Surrogate-model predictions

silicon (Si), diffusion of the Be_Si-V_Si complex, q = 0 by ML-r2SCAN meta-GGA → migration barrier 1.76 eV
CdTe (F-43m), F migration by the interstitial mechanism, zinc-blende, charge -1 by ML-r2SCAN meta-GGA → migration barrier 0.92 eV
zinc-blende boron nitride (F-43m), copper diffusing interstitially, q = 0 by ML-HSE06 hybrid DFT → migration barrier 0.58 eV
zinc telluride (ZnTe), antimony diffusing interstitially, q = 0 by ML-r2SCAN meta-GGA → migration barrier 0.58 eV
rock-salt zirconium mononitride (Fm-3m), diffusion of the In_Zr-V_Zr complex by estimated r2SCAN meta-GGA → migration barrier 4.06 eV
3C-silicon carbide (F-43m), iron diffusing interstitially, q = +1 by surrogate r2SCAN meta-GGA → migration barrier 2.52 eV
θ-aluminium oxide (C2/m), diffusion of the Sr_Al-V_Al complex, q = -4 by estimated r2SCAN meta-GGA → migration barrier 2.97 eV
fluorite-type calcium fluoride (Fm-3m), potassium diffusing interstitially, q = +1 by surrogate r2SCAN meta-GGA → migration barrier 2.22 eV
HfO2 (Pca21), Si migration by the vacancy mechanism, polar orthorhombic, on O's site, paired with a vacancy of O, charge 0 by ML-predicted r2SCAN meta-GGA → migration barrier 2.25 eV
zinc-blende ZnS (F-43m), diffusion of the La_Zn-V_Zn complex, q = -1 by ML-r2SCAN meta-GGA → migration barrier 1.79 eV
fluorite-type nickel disilicide (Fm-3m), diffusion of the Pt_Si-V_Si complex by ML-predicted r2SCAN meta-GGA → migration barrier 2.02 eV
tetragonal strontium titanium oxide (I4/mcm), fluorine diffusing interstitially, q = +1 by ML-r2SCAN meta-GGA → migration barrier 1.74 eV
WC-type tantalum mononitride (P-6m2), diffusion of the Pd_N-V_N complex by estimated r2SCAN meta-GGA → migration barrier 4.77 eV
β-gallia (C2/m), molybdenum diffusing interstitially, q = +6 by surrogate r2SCAN meta-GGA → migration barrier 1.96 eV
bixbyite yttrium(III) oxide (Ia-3), chlorine diffusing interstitially, q = +1 by ML-r2SCAN meta-GGA → migration barrier 1.66 eV
elemental silver (Ag), diffusion of the F_Ag-V_Ag complex by surrogate r2SCAN meta-GGA → migration barrier 0.55 eV
HfZrO4 (Pc), Cr migration by the interstitial mechanism, ordered ferroelectric, charge 0 by ML-estimated r2SCAN meta-GGA → migration barrier 1.93 eV
bixbyite indium sesquioxide (Ia-3), diffusion of the Mo_In-V_In complex, q = -3 by ML-estimated HSE06 hybrid DFT → migration barrier 2.65 eV
monoclinic zirconium oxide (P2₁/c), zinc diffusing interstitially, q = 0 by ML-estimated r2SCAN meta-GGA → migration barrier 2.23 eV
AlN (P63mc), Ag migration by the interstitial mechanism, wurtzite, charge 0 by ML-predicted r2SCAN meta-GGA → migration barrier 0.69 eV
rutile titania (P4₂/mnm), diffusion of the F_O-V_O complex, q = +3 by surrogate r2SCAN meta-GGA → migration barrier 0.83 eV
gallium(III) phosphide (GaP), tin diffusing interstitially, q = +2 by estimated HSE06 hybrid DFT → migration barrier 1.39 eV
ZnO (P63mc), Si migration by the vacancy mechanism, wurtzite, on Zn's site, paired with a vacancy of Zn, charge -2 by surrogate r2SCAN meta-GGA → migration barrier 1.7 eV
SnO2 (P42/mnm), Br migration by the interstitial mechanism, rutile, charge +3 by ML-estimated r2SCAN meta-GGA → migration barrier 1.03 eV